Machine-learning estimates, not calculations

Formula, Space group, System, Theory, Remark, Result
molybdenite (MoS2), P63/mmc, P_S substitution paired with Zr replacing a Mo atom, ML-HSE06, shallow levels aren't counted, transition level above valence band (-2/-3) 0.81 eV
ferroelectric orthorhombic HfO2, -, Co_i-Cu_i complex, ML-predicted HSE06, shallow levels aren't counted, transition level above valence band (+1/0) 4.67 eV
diamond-cubic Ge, Fd-3m, As on Ge's site next to interstitial K, ML-HSE06, shallow levels aren't counted, position of the +2/0 level above the VBM 0.56 eV
"SiGe, ordered as zinc blende (the real alloy is random)", -, Se on the Si site paired with a Ni interstitial, estimated HSE06, shallow levels aren't counted, transition level above valence band (+2/+1) 0.39 eV